formula	symmetry	theory	result
orthorhombic GeMnY	Pnma	ML-r²SCAN	average linear thermal expansion coefficient at 300 K 12 ×10⁻⁶ K⁻¹
P	P-1	ML-r2SCAN, quasi-harmonic to first order	mean linear thermal expansion coefficient at 300 K from r2SCAN 17 ×10⁻⁶ K⁻¹
tetragonal AsIrK₂Te₂	I4̄m2	ML-r2SCAN+rVV10	average linear thermal expansion coefficient at 300 K 19 ×10⁻⁶ K⁻¹
rhombohedral Al₄Ga₃Gd₄Ta₃	R3̄	ML-r2SCAN, quasi-harmonic to first order	mean linear thermal expansion coefficient at 300 K from r2SCAN 10 ×10⁻⁶ K⁻¹
monoclinic Cu₃Pt₂Zn₃	Cm	ML-r²SCAN	average linear thermal expansion coefficient at 300 K 14 ×10⁻⁶ K⁻¹
monoclinic H₄N₂TeZn	P2₁	ML-r2SCAN, quasi-harmonic to first order	mean linear thermal expansion coefficient at 300 K from r2SCAN 18 ×10⁻⁶ K⁻¹
rhombohedral IrMg₂O₆Ru	R3	ML-r2SCAN, quasi-harmonic to first order	mean linear thermal expansion coefficient at 300 K from r2SCAN 6 ×10⁻⁶ K⁻¹
triclinic C₂HfO₅	P1̄	ML-r2SCAN, quasi-harmonic to first order	mean linear thermal expansion coefficient at 300 K from r2SCAN 8 ×10⁻⁶ K⁻¹
orthorhombic Co₂O₄Sr	Pnma	ML-r2SCAN, quasi-harmonic to first order	mean linear thermal expansion coefficient at 300 K from r2SCAN 7 ×10⁻⁶ K⁻¹
triclinic VO₂F·H₂O	P1	ML-r2SCAN+rVV10	average linear thermal expansion coefficient at 300 K 20 ×10⁻⁶ K⁻¹
orthorhombic FeNi	Pmma	ML-r²SCAN	average linear thermal expansion coefficient at 300 K 12 ×10⁻⁶ K⁻¹
tetragonal SbSnZr	P4/nmm	ML-r²SCAN	average linear thermal expansion coefficient at 300 K 11 ×10⁻⁶ K⁻¹
monoclinic B₈Mo₃Zr	P2₁/m	ML-r2SCAN, quasi-harmonic to first order	mean linear thermal expansion coefficient at 300 K from r2SCAN 6 ×10⁻⁶ K⁻¹
orthorhombic BN₂Ti₃	Cmcm	ML-r2SCAN, quasi-harmonic to first order	mean linear thermal expansion coefficient at 300 K from r2SCAN 7 ×10⁻⁶ K⁻¹
hexagonal FeIrP₂PtTi₆	P6₃/mmc	ML-r²SCAN	average linear thermal expansion coefficient at 300 K 9 ×10⁻⁶ K⁻¹
tetragonal Li₈Mg	I4/mmm	ML-r2SCAN, quasi-harmonic to first order	mean linear thermal expansion coefficient at 300 K from r2SCAN 32 ×10⁻⁶ K⁻¹
triclinic CsK₂NbO₄	P1̄	ML-r2SCAN, quasi-harmonic to first order	mean linear thermal expansion coefficient at 300 K from r2SCAN 22 ×10⁻⁶ K⁻¹
trigonal CaIr₂LaRh₂Si₄	P3m1	ML-r²SCAN	average linear thermal expansion coefficient at 300 K 8 ×10⁻⁶ K⁻¹
hexagonal AlB₈Nb₃	P6/mmm	ML-r2SCAN, quasi-harmonic to first order	mean linear thermal expansion coefficient at 300 K from r2SCAN 7 ×10⁻⁶ K⁻¹
SbCo3	Pm-3m	ML-r²SCAN	average linear thermal expansion coefficient at 300 K 16 ×10⁻⁶ K⁻¹
tetragonal CeOsZn	P4/nmm	ML-r2SCAN, quasi-harmonic to first order	mean linear thermal expansion coefficient at 300 K from r2SCAN 10 ×10⁻⁶ K⁻¹
rhombohedral AlCuNiY	R3m	ML-r2SCAN, quasi-harmonic to first order	mean linear thermal expansion coefficient at 300 K from r2SCAN 12 ×10⁻⁶ K⁻¹
Cs10Rb2Na3Sm5Cl30	Fm-3m	ML-r2SCAN, quasi-harmonic to first order	mean linear thermal expansion coefficient at 300 K from r2SCAN 30 ×10⁻⁶ K⁻¹
Ba10Ti5Ga9	P63/mcm	ML-r²SCAN	average linear thermal expansion coefficient at 300 K 17 ×10⁻⁶ K⁻¹